Estimated by a model fitted to DFT

crystal & theory & remark & work of separation [J/m²] \\
\hline
hexagonal Zn(0001)/hexagonal LiPd(10-10) & surrogate r2SCAN+rVV10 & - & 2.7 \\
A15 Nb$_3$Au(100)/orthorhombic PtGe(001) & surrogate r2SCAN+rVV10 & - & 3.7 \\
Fd-3m LuIr2(100) on Fm-3m Ca(100) & surrogate r2SCAN+rVV10 & - & 2.8 \\
orthorhombic Ni$_2$Ge(100)/bcc Cr(110) & surrogate r2SCAN+rVV10 & - & 3.8 \\
HfSi(111) with a Cu(111) overlayer & surrogate r2SCAN+rVV10 & this method has passed no lab check, and failed one on pairs that react & 2.9 \\
Cmcm ScGe2(010) on I-42d CuInS2(110) & surrogate r2SCAN+rVV10 & this method failed a lab check: work of separation & 1.7 \\
KBr(001) with a RuAl(110) overlayer & surrogate r2SCAN+rVV10 & this method failed a lab check: a work of adhesion's change between two substrates & 0.5 \\
rhombohedral CaPtF$_6$(01-12)/rhombohedral MgCN$_2$(01-12) & surrogate r2SCAN+rVV10 & - & 0.6 \\
monoclinic TiO(20-1)/α-GaGeTe(0001) & surrogate r2SCAN+rVV10 & this method failed a lab check: work of separation & 0.8 \\
tetragonal BaTe$_3$(101)/orthorhombic PbBr$_2$(001) & surrogate r2SCAN+rVV10 & - & 0.4 \\
Cmcm ZrSi2(021) on Pnma PbBr2(001) & surrogate r2SCAN+rVV10 & this method failed a lab check: work of separation & 0.5 \\
Nb(110) on TiSi2(010) (C54 structure) & surrogate r2SCAN+rVV10 & this method has passed no lab check, and failed one on pairs that react & 3.9 \\
hexagonal Re(0001)/rhombohedral RhF$_3$(01-12) & surrogate r2SCAN+rVV10 & this method failed a lab check: work of separation & 2.1 \\
Pm-3m ScPd3(111) on Fm-3m NaCl(100) & surrogate r2SCAN+rVV10 & this method failed a lab check: work of separation & 0.6 \\
trigonal MgI$_2$(0001)/orthorhombic Ba$_2$ZnSb$_2$(010) & surrogate r2SCAN+rVV10 & - & 0.3 \\
monoclinic NbAs$_2$(20-1)/cubic ScSb(100) & surrogate r2SCAN+rVV10 & - & 1.2 \\
α-Ti$_3$AlC$_2$(0001)/cubic BaTe(100) & surrogate r2SCAN+rVV10 & this method failed a lab check: work of separation & 1.3 \\
cubic Ti$_2$C(100)/cubic HoTe(100) & surrogate r2SCAN+rVV10 & - & 1.8 \\
c-BN(110)/tetragonal LiOH(001) & surrogate r2SCAN+rVV10 & - & 0.4 \\
tetragonal Ni$_3$P(100)/zinc-blende AlSb(100) & surrogate r2SCAN+rVV10 & this method failed a lab check: work of separation & 2.3 \\
bcc Mo(100)/tetragonal SrGa$_4$(112) & surrogate r2SCAN+rVV10 & - & 3.4 \\
marcasite-type NiSb$_2$(101)/fluorite-type NiSi$_2$(111) & surrogate r2SCAN+rVV10 & - & 1.5 \\
trigonal Zr$_5$Te$_6$(10-10)/orthorhombic CaH$_2$(001) & surrogate r2SCAN+rVV10 & this method failed a lab check: work of separation & 0.5 \\
fcc Au(110)/tetragonal YSi$_2$(101) & surrogate r2SCAN+rVV10 & - & 2.7 \\